formula & symmetry & system & method & remark & result \\
\hline
PdCoO2 on 3C-SiC(001) & - & - & ML-r2SCAN with HSE06 band edges & this method failed a lab check & n-type SBH 0.31 eV \\
Rh2Co5 & C2/m & (31-1) surface & ML-r2SCAN & - & surface energy σ 2.25 J m-2 \\
C14H12CuN6O2S2 & P-1 & - & ML-HSE06 & - & estimated bandgap 2.98 eV \\
β-Al1.5In0.5O3/β-In0.5Ga1.5O3 on β-Al0.25Ga1.75O3(010) & - & - & an ML model of a dielectric-dependent hybrid+SOC & this method failed a lab check & conduction band offset Ec(β-In0.5Ga1.5O3) − Ec(β-Al1.5In0.5O3) -1.32 eV \\
Ba2GePdSe3S3 & C2/c & (10-1) surface, from the bulk band edges & ML-r2SCAN & - & E_vac − E_VBM 5.08 eV \\
monoclinic CaBaCs4Te2S2 & Cc & - & ML-r2SCAN+rVV10 & without LO-TO splitting & highest Γ-point phonon frequency 262 cm⁻¹ \\
amorphous As89Mg7Y4 oxynitride with 33% N & - & - & ML-r2SCAN & a learned potential made the glass & estimated band gap including tail states 2.47 eV \\
orthorhombic BeSi4C4 & Aea2 & - & ML-HSE06 & - & estimated bandgap 1.95 eV \\
orthorhombic AgLa3N & Cmcm & neutral N monovacancy (V_N), N-rich & ML-r2SCAN & - & formation energy E_f 3.41 eV \\
triclinic Cu6TePbS8(001) surface & P-1 & - & ML-r2SCAN & - & surface energy σ 0.27 J m-2 \\
cubic Zn4BaS5 & P2_13 & - & ML-r2SCAN+rVV10 & - & estimated bandgap 2.54 eV \\
silicon aluminum lanthanum oxide glass (Si0.4Al0.33La0.27O1.7) & - & - & an ML model of a learned potential & - & volumetric mass density 3.69 g/cm3 \\
Tl(0001) on Nb2O5(110) (B-type pentoxide structure) & - & - & ML-r2SCAN+rVV10 & this method failed a lab check & work of separation W_sep 0.58 J m-2 \\
tetragonal Ti2Si(100) surface & I4/mcm & - & ML-r2SCAN & - & vacuum work function 3.78 eV \\
NiAs2/diamond (001) metal-semiconductor junction & - & - & ML-r2SCAN & - & interfacial energy 4.10 J m-2 \\
orthorhombic SnAuMg2 & Pnnm & - & ML-r2SCAN & - & modulus of rigidity (G) 19.2 GPa \\
IrSn on AlN(0001) & - & - & ML-r2SCAN with HSE06 band edges & this method failed a lab check & n-type SBH 2.88 eV \\
monoclinic NaFr2AsO4(001) surface & P2_1/m & from the bulk band edges & ML-HSE06 & - & E_vac − E_VBM 5.22 eV \\
zinc lanthanum oxide glass (Zn0.68La0.32O1.16) & - & - & ML-r2SCAN+rVV10 & a learned potential made the glass & modulus of elasticity 79 GPa \\
IrSi3 on a-HfO2 & - & - & ML-r2SCAN & a learned potential made the glass & unrelaxed work of separation 2.16 J m-2 \\
Amm2 KNbO3 (010)/Fd-3m Ca2Nb2O7 (110) heterointerface & - & - & ML-r2SCAN+rVV10 with HSE06 band edges & - & valence band offset Ev(KNbO3) − Ev(Ca2Nb2O7) -1.44 eV \\
Gd2GaGe & Ima2 & - & ML-r2SCAN, quasi-harmonic to first order & - & mean linear thermal expansion coefficient at 300 K from r2SCAN 11.6 10⁻⁶/K \\
TiCoGa4Al & P4/mmm & (100) surface & ML-r2SCAN & - & vacuum work function 4.45 eV \\
orthorhombic Be13C5N2 & Amm2 & - & ML-r2SCAN & - & ε(0) 14.1 \\
Cmcm VB (010)/F-43m BN (100) interface, lattice match 2 & - & - & ML-r2SCAN+rVV10 with HSE06 band edges & this method failed a lab check & n-type SBH 2.85 eV \\
amorphous As80La13Al7 oxynitride with 37% N & - & - & ML-r2SCAN & a learned potential made the glass & estimated band gap including tail states 2.51 eV \\
monoclinic AuAg6Te4 & Cm & - & ML-r2SCAN & - & ρ(300 K) 84 μΩ cm \\
Ni3Al on amorphous Al2O3 with 2 O/nm² between them & - & - & ML-r2SCAN & a learned potential made the glass & unrelaxed work of separation 2.06 J m-2 \\
rhombohedral Ga4CdSb4Te & R3m & Te monovacancy (V_Te), in the growth that favours it most & ML-r2SCAN with HSE06 band edges & further charges may be stable & formation energy ΔEf with the Fermi level at the center of the bandgap 1.00 eV \\
monoclinic Ta2Ca3O8(001) surface & C2/c & from the bulk band edges & ML-r2SCAN & - & E_vac − E_VBM 6.72 eV \\
PdAu3 & Cmmm & - & ML-r2SCAN & - & estimated bandgap 0.00 eV \\
orthorhombic Pt2Ni4W2V & Immm & - & ML-r2SCAN & - & Drude plasma energy ħΩ_p 3.86 eV \\